# Surrogate-model predictions for real and hypothetical materials (not calculations)

[ML-r²SCAN] orthorhombic rubidium metaphosphate (Pbcm): hole effective mass = 8.1 m_0
[ML-r2SCAN+rVV10] SbZrS2 (P63/mmc): K0 = 68 GPa
[ML-r²SCAN] cubic YScRh2 (Fm-3m): ħω_p = 4.24 eV
[ML-r²SCAN] Ti2Au5As2 (R3m), (11-20) surface: H2O adsorption energy (r2SCAN) = -0.92 eV
[ML-r2SCAN+rVV10] rhombohedral PbTi4(VO4)6 (R-3): formation energy from the elements = -2.75 eV atom⁻¹
[ML-r2SCAN+rVV10] tetragonal Zr2Ni(110)/hexagonal Nb2AlC(0001) interface, coincidence cell 2 (remark: this method failed a lab check): work of separation W_sep = 4.19 J m⁻²
[ML-r²SCAN] orthorhombic Al7CrTa16O48 (Fmmm): K0 = 253 GPa
[ML-r²SCAN] trigonal ordered LaAuSn0.5Ge0.5 (P3m1): ħω_p = 1.22 eV
[ML-HSE06] monoclinic barium bromosilicate(12-1) surface (C2/c), from the bulk band edges: ionization potential = 6.28 eV
[ML-r2SCAN, from the Fermi surface] Y2IrB6 (Pbam): ⟨ħω_p⟩ = 2.43 eV
[ML-r²SCAN] monoclinic SrCu2Sn2Te4 (Cm): ε∞ = 19.2
[ML-DD-RSH-CAM] cubic Pa3Rh3Sb4 (I-43d), lithium in an interstitial position (Li_i) (remark: further charges may be stable): donor level (+1/0) above Ev = 0.64 eV